Within ML-r2SCAN+rVV10 with HSE06 band edges, I4/mmm Th2N2Te(102) on P42/mnm GeO2(100), fit 2 is found to have a valence offset (film less substrate) of 4.04 eV. La2Zr3Sn4 (space group P21/c) was studied in ML-r²SCAN, where its phonon-limited resistivity at 300 K equals 161 μΩ cm.